Estimates for ideal, clean interfaces

Calculations on Fm-3m K2O(110) on Pmn21 AgCd2GaS4(100) with ML-estimated r²SCAN+rVV10 yield a work of separation of 1.08 J/m².
With ML-estimated r²SCAN+rVV10, we obtain for P63/mmc Ti3Al(10-10) on R-3m GeSb2Te4(0001) (remark: this method failed a lab check: work of separation) a work of separation of 2.11 J/m².
Calculations on TaON(100) with a Ra(100) overlayer with ML-estimated r²SCAN+rVV10 (remark: this method failed a lab check: work of separation) yield a work of separation of 1.48 J/m².
Calculations on TaNi2(001) with a LiZn(100) overlayer with ML-estimated r²SCAN+rVV10 yield a work of separation of 3.57 J/m².
Calculations on Ta6S(10-1) with an AlB2(0001) overlayer with ML-estimated r²SCAN+rVV10 yield a work of separation of 4.06 J/m².
With ML-estimated r²SCAN+rVV10, we obtain for Ti3Se4(10-10) with a FeAl6(111) overlayer a work of separation of 1.36 J/m².
Calculations on YOF(01-12) with a Zr2Se(010) overlayer with ML-estimated r²SCAN+rVV10 (remark: this method failed a lab check: work of separation) yield a work of separation of 1.54 J/m².
Calculations on RuAl(110)/Sn-terminated SrSnO3(010) (orthorhombic perovskite type) with ML-estimated r²SCAN+rVV10 (remark: this method failed a lab check: a work of adhesion's change between two substrates) yield a work of separation of 2.43 J/m².
Calculations on PbClF(001) with a Ti5Te4(110) overlayer with ML-estimated r²SCAN+rVV10 (remark: this method failed a lab check: work of separation) yield a work of separation of 0.27 J/m².
With ML-estimated r²SCAN+rVV10, we obtain for Li2Te(110) with a BaNbO3(110) overlayer (remark: this method failed a lab check: work of separation) a work of separation of 0.93 J/m².
With ML-estimated r²SCAN+rVV10, we obtain for BaS(100) with a CuGaO2(01-12) overlayer a work of separation of 0.68 J/m².
With ML-estimated r²SCAN+rVV10, we obtain for BaAg5(0001) with a Zr3Al3C5(0001) overlayer a work of separation of 2.11 J/m².
With ML-estimated r²SCAN+rVV10, we obtain for NaRhO2(10-14) with a TiSi2(010) (Cmcm) overlayer (remark: this method failed a lab check: work of separation) a work of separation of 2.88 J/m².
Calculations on B6P(0001) with a CaSO4(100) overlayer with ML-estimated r²SCAN+rVV10 yield a work of separation of 0.88 J/m².
Calculations on CoGa3(001) with a Co2Al9(001) overlayer with ML-estimated r²SCAN+rVV10 yield a work of separation of 3.28 J/m².
Calculations on LaMg3(111) with a NbPd3(001) overlayer with ML-estimated r²SCAN+rVV10 yield a work of separation of 2.84 J/m².